Surrogate-model predictions

estimated HSE06 hybrid DFT predicts that a scandium–aluminum defect pair (Sc_Ge–Al_Ge) in rutile GeO2 [P42/mnm] (remark: shallow levels aren't counted) has a donor level (+/0) above E_v of 0.12 eV.
surrogate HSE06 hybrid DFT gives F on As's site next to I on As's site in zinc-blende GaAs [F-43m] an association energy (positive = bound) for (F_As-I_As)^•• formed from F_As^× + I_As^•• of 0.74 eV.
surrogate HSE06 hybrid DFT gives a fluorine–tungsten defect pair (F_i–W_Ga) in wurtzite GaN (remark: shallow levels aren't counted) a double donor level (2+/+) below E_c of 1.58 eV.
estimated HSE06 hybrid DFT predicts that a bromine–arsenic defect pair (Br_Si–As_Si) in 4H-SiC has an association energy (positive = bound) for neutral pair from neutral constituents of 1.27 eV.
ML-estimated r2SCAN meta-GGA gives Fe migration by the interstitial mechanism in HfO2 [P21/c] (monoclinic, charge +3) a migration barrier of 3.31 eV.
surrogate HSE06 hybrid DFT predicts that a niobium–manganese defect pair (Nb_Ga–Mn_Ga) in beta-Ga2O3 (remark: shallow levels aren't counted) has an acceptor level (0/-) above E_v of 4.08 eV.
estimated HSE06 hybrid DFT predicts that an oxygen–zinc defect pair (O_i–Zn_Al) in α-Al2O3 (remark: shallow levels aren't counted) has an acceptor level (0/-) above E_v of 1.93 eV.
estimated HSE06 hybrid DFT gives a fluorine–tin defect pair (F_i–Sn_Ge) in diamond-cubic Ge [Fd-3m] (remark: shallow levels aren't counted) a transition level (+/-) above E_v of 0.12 eV.
ML-r2SCAN meta-GGA gives Sb migration by the vacancy mechanism in CaF2 [Fm-3m] (fluorite-type, on Ca's site, paired with a vacancy of Ca, charge -1) a migration barrier of 2.17 eV.
ML-predicted HSE06 hybrid DFT gives a rhenium–gallium defect pair (Re_Mg–Ga_O) in rocksalt MgO an association energy (positive = bound) for neutral pair from neutral constituents of 3.18 eV.
ML-predicted HSE06 hybrid DFT gives a zinc–yttrium defect pair (Zn_Si–Y_Si) in c-Si an association energy (positive = bound) for neutral pair from neutral constituents of 1.98 eV.
surrogate HSE06 hybrid DFT predicts that a fluorine–magnesium defect pair (F_i–Mg_Y) in cubic Y2O3 [Ia-3] has an association energy (positive = bound) for (Mg_Y-F_i)′′ formed from Mg_Y′ + F_i′ of -0.1 eV.